Properties predicted by machine learning.

With ML-r2SCAN+rVV10, we obtain for CaCd4O5 (space group P-6m2, hexagonal) a ΔH_f of -1.63 eV atom⁻¹.
With ML-r2SCAN+rVV10, we obtain for LaAuTe (space group F-43m, cubic) a ΔH_f of -1.22 eV atom⁻¹.